Machine-learning estimates, not calculations

compound	method	remark	work of separation [J/m²]
Pmmn Cu3Sn(100) on I4/mmm NbGa3(101)	estimated r2SCAN+rVV10	-	2.68
R32 Ni3Se2(10-11) on Pnma TiB(001)	estimated r2SCAN+rVV10	-	3.02
cubic Ba3SnO(110) covered by tetragonal Pt3Ge(112)	estimated r2SCAN+rVV10	-	2.52
C54 RuAl2(001) covered by AlB2-type YbSi2(11-20)	estimated r2SCAN+rVV10	this method failed a lab check: work of separation	2.44
I41/a CaWO4(112) on R-3m YOF(01-12)	estimated r2SCAN+rVV10	-	1.12
orthorhombic BaPd(010) covered by orthorhombic CrB(010)	estimated r2SCAN+rVV10	-	1.56
tetragonal Zr2Si(101) covered by body-centered cubic Li(100)	estimated r2SCAN+rVV10	-	1.76
cubic ScNiSb(110) covered by hexagonal WN(10-10)	estimated r2SCAN+rVV10	this method failed a lab check: work of separation	1.42
orthorhombic RuSb2(101) covered by orthorhombic AuSn4(010)	estimated r2SCAN+rVV10	this method failed a lab check: work of separation	1.51
hexagonal La(0001) covered by tetragonal Sn(110)	estimated r2SCAN+rVV10	-	2.39
tetragonal Cu2WS4(001) covered by cubic CaS(100)	estimated r2SCAN+rVV10	-	0.27
hexagonal SrAgP(0001) covered by trigonal Sc2C(0001)	estimated r2SCAN+rVV10	this method failed a lab check: work of separation	2.21
cubic YZn(100) covered by D8m W5Si3(100)	estimated r2SCAN+rVV10	-	3.13
cubic LaPt2(111) covered by cubic Cu3Au(111)	estimated r2SCAN+rVV10	-	2.99
Cmcm BaPd(010) on P42/mnm TaO2(100)	estimated r2SCAN+rVV10	-	1.03
Pm-3m NiAl(110) on Pnma LaLuO3(100)	estimated r2SCAN+rVV10	this method failed a lab check: work of separation	1.6